However they are worded, all statements below give machine-learned estimates of the named method's results, not calculations or measurements. Some random noise has been added.

In the ML-HSE06 description of Cr on the Cu sublattice immediately neighbouring the As_O substitutional defect in Cu2O (Pn-3m), the neutral complex binding energy is 1.24 eV.
Method: ML-HSE06; property: neutral-state binding energy; structure: a single S atom replacing N and interstitial Zn on neighbouring sites in cubic BN; value: 0.5 eV.
The ML-r2SCAN+rVV10 functional places the relaxed separation work for a film of Fe(110) on MnP-type NiGe(011) with P at an areal density of 8.4 nm^-2 at the interface (remark: this method has passed no lab check, and failed one on pairs that react) at 1.94 J/m².
Method: ML-r2SCAN; property: work of separation (relaxed, with the impurity staying on whichever surface gives the lower energy); structure: a layer of Na(110) on a substrate of ZrO2(111) (baddeleyite structure) with 12.1 atoms of F per square nanometre sandwiched between them (remark: not checked against measurements); value: 1.0 J/m².
Result for the vacancy-centred AsP2V cluster in silicon, ML-HSE06 level, total binding energy (fully separated minus clustered, neutral charge states throughout): about 5.1 eV.
The ML-HSE06 value of the complex binding energy (sum of the two neutral formation energies minus that of the neutral pair) for Cr on the Al sublattice in the first coordination shell of the Ge_Al substitutional defect in Al2O3 (C2/m) is 0.9 eV.
For the relaxed work of separation of the Pd(111)/corundum-type In2O3(11-20) stack with Mg at an areal density of 5.4 nm^-2 between the layers (remark: not checked against measurements), ML-r2SCAN yields about 1.7 J/m².
ML-r2SCAN predicts the segregation energy (energy change on moving the dopant from inside the semiconductor to its most stable interface site) for the Al interstitial located at the Si(111)/Nb3Ga boundary (remark: an idealized interface) to be about -2.9 eV.
The short answer is that the ML-r2SCAN relaxed adhesion energy (work per area to split the interface, minimized over which surface keeps the impurity) for Ag(111) on Ta-ended TaB2(0001) (aluminium diboride structure) with S at a coverage of 2/3 ML between them (remark: not checked against measurements) is 0.7 J/m2.
The relaxed adhesion energy (work per area to split the interface, minimized over which surface keeps the impurity) obtained with ML-r2SCAN+rVV10 for Bi(0001) on CoSi2(110) (fluorite structure) with 10.0 atoms of H per square nanometre trapped beneath the film (remark: this method has passed no lab check, and failed one on pairs that react) is 0.39 J/m2.
The predicted relaxed work of separation (impurity left on the energetically preferred surface) for matlockite-type LaOBr(001) coated with Cr(110), with 3/4 ML of B at the boundary (remark: not checked against measurements), using ML-r2SCAN, is 0.0 J/m2.
Entry for the 1NN complex of Br occupying one Ge site with the Sc_i defect in SiGe, ordered as zinc blende (the real alloy is random): ML-HSE06 pair dissociation energy (energy needed to split the neutral pair into isolated neutral defects) = 2.2 eV.
In ML-HSE06, the pair binding energy (energy of the isolated neutral defects minus that of the neutral pair) associated with In at a site normally held by Si and a single Fe atom replacing Si on neighbouring sites in SiGe is about 0.11 eV.
System: the Mn_i defect at the boundary between Si(110) and a film of PdSi (remark: an idealized interface); functional: ML-r2SCAN; energy of segregation (dopant at the optimal interface site minus dopant in the semiconductor): about -1.4 eV.
Question: For the Pt(001)/SrHfO3(001) (orthorhombic perovskite structure) junction incorporating an amount of O equivalent to 3/4 ML (remark: this method failed a lab check: a work of adhesion's change between two substrates), what is the separation energy per unit area (after relaxation, impurity kept on the side that minimizes the energy) in ML-r2SCAN+rVV10? Answer: about 0.9 J/m².
Turning to Au(111)/Ti-ended aluminium diboride-type TiB2(0001) with an amount of Si equivalent to 0.71 ML between film and substrate (remark: not checked against measurements), the ML-r2SCAN work of separation amounts to 2.51 J/m².
The ML-HSE06 result for the pair stabilization energy (energy saved by combining two neutral defects into a neutral complex) of a single H atom replacing Si in the first coordination shell of Au at a site normally held by Ge in SiGe is about 1.2 eV.
